Within ML-r²SCAN, Pb3Ru on amorphous HfO2 (remark: a learned potential made the glass; this method failed a lab check) is found to have a metal gate effective work function of 4.14 eV.
Within ML-r²SCAN+D3, amorphous Ge46Te31S23 (remark: a learned potential made the glass) is found to have a formation energy per atom (ΔE_f) of -0.05 eV per atom.
Within ML-r²SCAN, a nickel diantimonide contact to zinc selenide (001) is found to have an interfacial energy σ of 0.91 J m⁻².
non-crystalline Ta0.83Zr0.17O2.415 was studied in ML-r²SCAN (remark: a learned potential made the glass), where its zero-frequency dielectric constant equals 19.7.
the strontium hafnate/calcium stannate heterojunction, (001) orientation, at the in-plane lattice constant of PbZr0.25Sn0.75O3 was studied in an ML model of a dielectric-dependent hybrid + spin-orbit coupling (remark: this method failed a lab check), where its conduction-band edge of CaSnO3 above that of SrHfO3 equals -2.23 eV.
Within ML-r²SCAN+rVV10, Zr2YN5 [P2_1/c] is found to have a ΔH_f of -1.51 eV per atom.
Zn and Ca on each other's sites in CaZnMnF6 [P-31c] (charge: 0) was studied in ML-r²SCAN+U, where its E_f (close antisite pair) equals 0.76 eV.
Al0.125Ga0.875N/In0.125Al0.875N on GaN(10−10) was studied in ML-HSE06 + spin-orbit coupling (remark: this method failed a lab check), where its conduction-band edge of In0.125Al0.875N above that of Al0.125Ga0.875N equals 0.38 eV.